Surrogate-model predictions

formula, method, remark, work of separation [J/m²]
Os(0001)/Li3PO4(010), ML-r²SCAN+rVV10, this method failed a lab check: a work of adhesion's change between two substrates, 0.8